Estimated by a model fitted to DFT

We ran ML-predicted r2SCAN+rVV10 on NbAs (001) on a BaSiF₆ (10-10) substrate (remark: this method failed a lab check: work of separation) and found that its work of separation is 0.43 J m-2.
We ran ML-predicted r2SCAN+rVV10 on Ho₂O₂Se (01-11) on a Sb₂Te₃ (0001) substrate and found that its work of separation is 0.29 J m-2.
We ran ML-predicted r2SCAN+rVV10 on Ni₃S₂ (10-11) on a LaPt₂ (110) substrate and found that its work of separation is 2.06 J m-2.
When Fd-3m LaPt2(110) on Fm-3m Ni(110) is calculated with ML-predicted r2SCAN+rVV10, the work of separation is 3.36 J m-2.